Approximate values from a learned model (not calculations)

Calculations on a-La8Ga5Te87 (at.%) with ML-r2SCAN+rVV10 (remark: a learned potential made the glass) yield an energy of formation of -0.12 eV atom⁻¹. With ML-r²SCAN, we obtain for a-Co49B37P14 (at.%) (remark: a learned potential made the glass) an energy of formation of -0.11 eV atom⁻¹. Calculations on amorphous Zr38Cu33Ir17Ta12 alloy (at.%) with ML-r²SCAN (remark: a learned potential made the glass) yield an energy of formation of -0.25 eV atom⁻¹. Calculations on a-(ZnO)0.51(ZrO2)0.35(TeO2)0.14 with ML-r2SCAN+rVV10 (remark: a learned potential made the glass) yield an energy of formation of -2.41 eV atom⁻¹. Calculations on a-(SiO2)0.565(CaO)0.305(P2O5)0.13 with ML-r2SCAN+rVV10 (remark: a learned potential made the glass) yield an energy of formation of -2.96 eV atom⁻¹. Calculations on amorphous Hf90N5H5 at 2.189 g/cm³ with ML-r2SCAN+rVV10 (remark: a learned potential made the glass) yield an energy of formation of -0.02 eV atom⁻¹. With ML-r2SCAN+rVV10, we obtain for a-Si58C42 (at.%, 2.719 g/cm3) (remark: a learned potential made the glass) an energy of formation of 0.21 eV atom⁻¹. With ML-r2SCAN+rVV10, we obtain for a-Sn19Ge6Se75 (at.%) (remark: a learned potential made the glass) an energy of formation of -0.17 eV atom⁻¹.